ML-r²SCAN predicts that N/W site exchange in tungsten nitride W$_{31}$N$_{48}$ (Amm2, orthorhombic) (charge: 0) has a close anti-site pair energy of 7.48 eV.